Q: What does ML-r2SCAN give for KCa2Nb3O10 (P21/c)?
A: The valence-band hole effective mass is 5.2 m_0.

Q: What does ML-r2SCAN give for CdIn2ZrO6 (R-3)?
A: The high-frequency dielectric constant ε∞ is 4.35.

Task: estimate the ML-r2SCAN result for Ti5As3O(11-22) (P63/mcm).
Answer: work function Φ 3.83 eV

Task: estimate the ML-r2SCAN+U result for MoAsPO7 (Ibam).
Answer: shear elastic modulus 36.3 GPa

Q: What does ML-HSE06 give for Mg on Sc's site in Sc2CF2 (P-3m1) (remark: further charges may be stable)?
A: The (-/0) acceptor level above the valence band is 0.39 eV.

Q: What does ML-r2SCAN give for LuSi on diamond(111)?
A: The specific interfacial energy is 3.09 J m⁻².

Task: estimate the ML-r2SCAN with HSE06 band edges result for Vac_Ca in CaPrNiAlO6 (R3) (remark: further charges may be stable; 4f levels left out).
Answer: (-/0) acceptor level above the valence band 0.60 eV

Q: What does ML-r2SCAN+rVV10 give for a-MgO–P2O5–TiO2 (67.1 mol% MgO, 22 mol% P2O5, 11 mol% TiO2) (remark: a learned potential made the glass)?
A: The Young's modulus (Y) is 92 GPa.

Task: estimate the ML-r2SCAN result for Ca11In6O3 (I4/mcm) (remark: without LO-TO splitting).
Answer: highest phonon wavenumber at q = 0 (without LO–TO splitting) 382 1/cm

Q: What does ML-r2SCAN give for a-Al0.73B0.21Si0.06O1.15N0.25 (remark: a learned potential made the glass)?
A: The static dielectric constant is 7.7.

Q: What does ML-r2SCAN give for crystalline Ag3Ti on amorphous Al2O3 with 4.5 O/nm² between them (remark: a learned potential made the glass)?
A: The unrelaxed interfacial separation energy per unit area is 2.80 J m⁻².

Task: estimate the ML-r2SCAN result for Sc2Fe (Pnma).
Answer: ωp 1.69 eV

Task: estimate the ML-r2SCAN result for ScTaGa3Ir2Pt2 (P-3).
Answer: predicted energy band gap 0.00 eV

Q: What does ML-r2SCAN give for amorphous Sr–Si–Y–O–N (23 at.% Sr, 15.4 at.% Si, 4.3 at.% Y, 51.6 at.% O and 5.7 at.% N) (remark: a learned potential made the glass)?
A: The ΔEf is -3.03 eV per atom.

Task: estimate the ML-r2SCAN result for crystalline Ni3W deposited on a-HfO2, with 7 O/nm² at the interface (remark: a learned potential made the glass; this method failed a lab check).
Answer: effective workfunction Φ_eff 5.03 eV

Task: estimate the ML-r2SCAN result for Y2PdSn6 (P-3m1).
Answer: ωp 4.40 eV

Q: What does ML-r2SCAN+rVV10 with HSE06 band edges give for P4/mmm MnPd(001) deposited on Amm2 BaTiO3(010) (remark: this method failed a lab check)?
A: The Schottky barrier height for electrons is 0.18 eV.

Q: What does ML-r2SCAN+rVV10 give for LiAlC (P63/mmc)?
A: The predicted energy band gap is 1.49 eV.

Task: estimate the ML-r2SCAN+U result for neutral Vac_Mn in MnFe2(PO4)2 (P1) (Mn-rich growth conditions).
Answer: ΔEf 2.87 eV

Task: estimate the ML-HSE06 result for ordered Rb0.5Na0.5SH (I4/m).
Answer: predicted energy band gap 4.54 eV

Q: What does an ML model of a learned potential give for a-Si40Te38Se22 (at.%)?
A: The ρ is 3.74 g/cm3.

Q: What does ML-HSE06 give for La2GeTaN5 (Cmc21)?
A: The high-frequency dielectric constant ε∞ is 7.94.

Task: estimate the ML-r2SCAN+U result for CeBi2O4Cl (P4/mmm).
Answer: enthalpy of formation -2.24 eV per atom

Task: estimate the ML-r2SCAN+rVV10 result for neutral Vac_O in C9H14N4O4 (P21) (O-rich growth conditions).
Answer: ΔEf 2.52 eV

Q: What does ML-r2SCAN give for Y4BS3(2 0 1) (Cmmm)?
A: The surface energy is 0.80 J m⁻².

Task: estimate the ML-r2SCAN result for AgFe2HgF8 (I422).
Answer: ωp 0.86 eV

Task: estimate the ML-r2SCAN+rVV10 result for a-Si0.72B0.17Ca0.11O1.4N0.27 (remark: a learned potential made the glass).
Answer: Young's modulus (Y) 75 GPa

Q: What does ML-HSE06 give for Fe_In in In2CS (P-4m2) (remark: further charges may be stable)?
A: The (0/+) donor level above the valence band is 0.20 eV.

Task: estimate the ML-HSE06 result for CsCu2Cl3 (Cmcm).
Answer: high-frequency dielectric constant ε∞ 3.12

Task: estimate the ML-r2SCAN result for K3Rb4Tl5Sb3F21 (P-1).
Answer: bulk modulus B 19.5 GPa

Q: What does ML-r2SCAN+D3 give for amorphous As57Sb23Te20 (remark: a learned potential made the glass)?
A: The ΔEf is 0.08 eV per atom.

Q: What does ML-r2SCAN+rVV10 with HSE06 band edges give for the graphite/1L-BiOI junction (remark: this method failed a lab check)?
A: The Schottky barrier height for electrons is -0.15 eV.